Machine-learning estimates, not calculations

ML-estimated HSE06 gives a substitutional Mn impurity at the Mo site adjacent to a substitutional Nb impurity at the Mo site (MnMo–NbMo) in molybdenite (MoS$_2$) (P6$_3$/mmc) a binding energy (positive if they attract) (Mn_Mo(-1) + Nb_Mo(-1) → Mn_Mo–Nb_Mo(-2)) of -0.52 eV. surrogate HSE06 gives a substitutional Ba impurity at the Zr site adjacent to H at an interstitial site (Ba$_\text{Zr}$–H$_\text{i}$) in monoclinic ZrO$_2$ (P2$_1$/c) a binding energy (positive if they attract) (Ba_Zr(-2) + H_i(+1) → Ba_Zr–H_i(-1)) of 0.71 eV.